According to ML-r²SCAN+rVV10 with HSE06 band edges, P213 RuGe(110) on Pm-3m CsAu(110) has a valence offset (film less substrate) of 0.6 eV.

According to ML-r²SCANh, Zn4SiN4 (P-3m1, #164) (remark: without LO-TO splitting) has a highest zone-center phonon frequency of 910 cm⁻¹.